Calculated results with some random noise added

crystal	symmetry	case	functional	remark	result
β-Ga2O3	-	nearest-neighbor pair of Zn substituting for Ga and substitutional S on the O sublattice	approximate HSE06	-	E_B (neutral) 0.91 eV
beta-SiC	-	B occupying one Si site in the first coordination shell of one B atom in place of a host Si atom	approximate HSE06	-	energy gain upon B_Si(-1) + B_Si(-1) → B_Si–B_Si(-2) -0.44 eV
GaAs	F-43m	calcium hopping via vacancies, zinc-blende, on Ga's site, paired with a vacancy of Ga, charge -4	approximate HSE06	The guest and the vacancy have formal charges of one sign, so they may repel, and be kept together only by the definition; The r2SCAN search in 216 sites also met a path whose top is at only about 1.9 eV; The lowest form's or the saddle's largest moves, in the smaller cell and then in HSE06, add up to over 0.8 Å, so HSE06's value is less sure	long-range migration barrier (in all three dimensions) 2.37 eV
α-Al2O3	-	chlorine atom occupying an oxygen site paired with zirconium replacing an aluminum atom	approximate HSE06	some electrons of Cl_O–Zr_Al(-3) may be the host's own; the host may rearrange around Cl_O(-1)	fixed-charge binding energy (q = -3) 1.9 eV